Estimated by a model fitted to DFT

compound, case, functional, remark, result
4H-SiC, F at an interstitial site in the first coordination shell of interstitial Mn, estimated HSE06, shallow levels aren't counted, E_C − ε(0/-1) 0.52 eV
zinc-blende SiGe, "extra Fe atom between lattice sites in the first coordination shell of F at an interstitial site, an ordered alloy", surrogate HSE06, shallow levels aren't counted, +1/0 thermodynamic level below the CBM 1.05 eV
zircon-type ZrSiO4, pair made of Cd at the Si position and interstitial vanadium, surrogate hybrid DFT (HSE06), shallow levels aren't counted, (2-/3-) charge transition level below the CBM 0.03 eV
wurtzite AlN, nearest-neighbour pair of the Sc_Al substitutional defect and As substituting for N, ML-HSE06, shallow levels aren't counted, energy of the +1/0 transition below the conduction band bottom 4.14 eV